Estimates, from a fitted model

# ML-estimated E_g [eV]; ML-estimated shear modulus [GPa]; ML-estimated melting temperature [K]
Y8Tl2Se13 | 1.7, 25.6, 1687
Cu2ZnBa0.88Ge0.12Se4 | 1.5, 23.1, 1173
MnTe0.9O0.1 | 1.6, 17.9, 1287
Ba2BiBSe3O2 | 2.0, 17.1, 1235
HfTl5GaS6 | 1.9, 13.3, 977
Sc2ZnSSe3 | 1.5, 28.8, 1631
Sr3Li4Ga6Si7O28 | 6.0, 42.0, 1640
Lu0.7Tb0.3VO4 | 3.6, 53, 1999